## orthorhombic strontium monochloride (Cmcm)
ML-DFT (r2SCAN) results
bandwidth of hyperbolic dispersion: 0.928 eV